Estimates for ideal, clean interfaces

Formula & Functional & Work of separation [J/m²] \\
\hline
film of Fm$\bar{3}$m Ar(100) on P4/nmm LiOH(001) & estimated r2SCAN+rVV10 & 0.1 \\
film of R$\bar{3}$m Sr$_{3}$V$_{2}$O$_{8}$(01$\bar{1}$2) on P$\bar{4}$m2 Si$_{3}$Ge(112) [diamond structure (110)] & estimated r2SCAN+rVV10 & 1.4 \\